Estimates for ideal, clean interfaces

At the ML-estimated r2SCAN+rVV10 level, hexagonal Co(10-10) grown on Rh(110) shows a separation work of 3.94 J m⁻².

At the ML-estimated r2SCAN+rVV10 level, TiN(100) grown on MgIn2S4(100) (remark: this method failed a lab check: work of separation) shows a separation work of 0.84 J m⁻².

At the ML-estimated r2SCAN+rVV10 level, Pt(110) grown on CaO2H2(0001) (remark: this method failed a lab check: work of separation) shows a separation work of 0.6 J m⁻².

At the ML-estimated r2SCAN+rVV10 level, Pnma MoGe2(100) on P63/mmc Zr2InN(0001) shows a separation work of 4.05 J m⁻².